## tetragonal Pt16Sn24Fe7GaY24 (P4/mmm)
ML-PBEsol + SOC results
phonon-limited resistivity at 300 K: 80 μΩ cm

## tetragonal IrZr2 (I4/mcm)
ML-PBEsol + SOC results
phonon-limited resistivity at 300 K: 103 μΩ cm

## Ni3Se8 (R-3)
ML-r²SCAN results
phonon-limited resistivity at 300 K: 62 μΩ cm

## tetragonal NbMn4N4 (P-42m)
ML-GGA-PBEsol results
phonon-limited resistivity at 300 K: 71 μΩ cm

## ScV2Ga2Ni2Ru2Au (I-4m2)
ML-r²SCAN results
phonon-limited resistivity at 300 K: 66 μΩ cm

## orthorhombic Mn2TiTa (Imma)
ML-PBEsol + SOC results
phonon-limited resistivity at 300 K: 12.5 μΩ cm

## rhombohedral Sc8CTe3Se3 (R-3m)
ML-GGA-PBEsol results
phonon-limited resistivity at 300 K: 75 μΩ cm

## tetragonal Ni18Mg11Y6GeC3 (P4/mmm)
ML-GGA-PBEsol results
phonon-limited resistivity at 300 K: 37.1 μΩ cm

## tetragonal PdBaGe3 (I4mm)
ML-PBEsol + SOC results
phonon-limited resistivity at 300 K: 21.9 μΩ cm

## La12Ta2Fe2P11 (P4/mmm)
ML-r²SCAN results
phonon-limited resistivity at 300 K: 92 μΩ cm

## orthorhombic Cu3Y3As8 (Immm)
ML-r²SCAN results
phonon-limited resistivity at 300 K: 50 μΩ cm

## UNiC2 (P4/nmm)
ML-r²SCAN results
phonon-limited resistivity at 300 K: 61 μΩ cm

## trigonal PtPd3Ag2Al4Y3 (P3m1)
ML-r²SCAN results
phonon-limited resistivity at 300 K: 26.7 μΩ cm

## hexagonal ZnSrSi (P63/mmc)
ML-r²SCAN results
phonon-limited resistivity at 300 K: 69 μΩ cm

## Ba3Ca2YS6 (P-3)
ML-r²SCAN results
phonon-limited resistivity at 300 K: 44.6 μΩ cm

## rhombohedral Hf2CGe (R-3m)
ML-r²SCAN results
phonon-limited resistivity at 300 K: 19.5 μΩ cm